Learned estimates of DFT results for possibly hypothetical materials (not first-principles results).

We ran ML-r2SCAN on Ti₂Sc₂Mg₃ [Cmmm] and found that its real part of the dielectric function at 633 nm is -12.
When CdYAl [P6₃mc] is calculated with ML-r2SCAN, the real part of the dielectric function at 633 nm is -3.
We ran ML-r2SCAN on GaCuPt₂Sc₂ [Ibam] and found that its real part of the dielectric function at 633 nm is -2.
When Ga₄RuAuSc₂ [P2/m] is calculated with ML-r2SCAN, the real part of the dielectric function at 633 nm is 3.
We ran ML-r2SCAN+rVV10 on Ba3La3ScS8 [R-3m] and found that its real part of the dielectric function at 633 nm is 3.
We ran ML-r2SCAN on ZnPd₃Mg₂Sb₄ [Amm2] and found that its real part of the dielectric function at 633 nm is 0.
When Mg4Cr [I4/mmm] is calculated with ML-r2SCAN, the real part of the dielectric function at 633 nm is -21.
When Pd₂₁Sn₁₄In₇Tl [R3m] is calculated with ML-r2SCAN, the real part of the dielectric function at 633 nm is -9.
When PtLaPSe [P4/nmm] is calculated with ML-r2SCAN, the real part of the dielectric function at 633 nm is 8.
We ran ML-r2SCAN on AgSc₂HfC [P6̄m2] and found that its real part of the dielectric function at 633 nm is 5.
We ran ML-r2SCAN on Y3Rh3Cu [Cmcm] and found that its real part of the dielectric function at 633 nm is 0.
When CaLa₃Mg₁₁GePt₅ [Cmm2] is calculated with ML-r2SCAN, the real part of the dielectric function at 633 nm is -8.
We ran ML-r2SCAN on CoZn₁₆Y₂ [R3m] and found that its real part of the dielectric function at 633 nm is -1.
We ran ML-r2SCAN on MgLa11 [P6/mmm] and found that its real part of the dielectric function at 633 nm is -18.
We ran ML-r2SCAN on ScAu3In4 [P63/mmc] and found that its real part of the dielectric function at 633 nm is -11.
When ZnNbTa₂Zr₃B₆C [Fm3̄m] is calculated with ML-r2SCAN, the real part of the dielectric function at 633 nm is 6.